Estimated by a model fitted to DFT

According to ML-HSE06, N occupying one O site directly beside S occupying one O site in m-ZrO2 (remark: shallow levels aren't counted) has a location of ε(+5/+3) above the valence band edge of 1.32 eV. At the estimated HSE06 level, the Ba_Ga-Si_Ga complex in cubic GaAs (remark: shallow levels aren't counted) shows a thermodynamic +2/+1 level above the valence band of 0.01 eV. According to ML-HSE06, the C_Zn-Ta_Zn complex in wurtzite ZnO (remark: shallow levels aren't counted) has a +3/+2 charge-state transition energy above the VBM of 1.74 eV. According to ML-predicted HSE06, S at a site normally held by N paired with Mn on the Ga sublattice at nearest-neighbour distance in wurtzite GaN (remark: shallow levels aren't counted) has a transition level below conduction band (+1/0) of 1.98 eV. At the ML-predicted HSE06 level, Si on the Al sublattice and Ta at a site normally held by Al on neighbouring sites in wurtzite AlN (space group P63mc) shows a binding energy (positive if they attract) (Si_Al(+1) + Ta_Al(-2) → Si_Al–Ta_Al(-1)) of 1.46 eV. According to ML-estimated hybrid DFT (HSE06), silicon-site iodine adjacent to silicon-site vanadium in 4H-SiC has an Eb (positive = bound) for p-type limit, EF = Ev of -0.89 eV. At the surrogate HSE06 level, one N atom in place of a host O atom with a single Cd atom replacing Hf as its nearest neighbour in monoclinic HfO2 shows a complex binding energy for total charge +2 of 3.2 eV. According to surrogate HSE06, the Hf vacancy directly beside a single Be atom replacing Zr in HfZrO4 (space group Pc) (an ordered alloy) has a binding energy when E_F lies at mid-gap of -0.61 eV. According to ML-predicted HSE06, a complex of barium on the lanthanum site and indium replacing a lanthanum atom in A-type La2O3 (remark: shallow levels aren't counted) has a transition level above valence band (0/-1) of 0.85 eV. At the ML-estimated HSE06 level, the V_Ge-N_i pair in SiGe, ordered as zinc blende (the real alloy is random) shows a binding energy of the 0 complex of 2.61 eV. At the ML-predicted HSE06 level, vacancy-assisted P on O sites (with V_O) carrying total charge -1 in SiO2 (space group P3221) (α-quartz) shows an energy barrier for diffusion (excluding formation) of 4.98 eV. At the surrogate HSE06 level, P on Ge's site next to interstitial Ge in Ge-I (remark: shallow levels aren't counted) shows a transition level above valence band (+1/0) of 0.61 eV. According to ML-estimated HSE06, a complex of the P_Si substitutional defect and an interstitial Co atom at nearest-neighbour separation in silicon has an energy lowering upon pairing, P_Si(+1) + Co_i(0) → P_Si–Co_i(+1) of -0.05 eV. At the surrogate HSE06 level, the N_O-Y_Zn complex in crystalline InGaZnO4, with Ga and Zn ordered in rows shows an energy lowering upon pairing, N_O(0) + Y_Zn(+1) → N_O–Y_Zn(+1) of -0.16 eV. At the surrogate HSE06 level, a fluorine interstitial beside germanium on the gallium site in β-Ga2O3 (space group C2/m) (remark: shallow levels aren't counted) shows a ε(+1/0) referenced to the valence band edge of 0.82 eV. At the ML-predicted HSE06 level, P occupying one Sc site and a single Cr interstitial side by side in bixbyite Sc2O3 (remark: shallow levels aren't counted) shows a E(+5/+4) − E_VBM of 1.36 eV.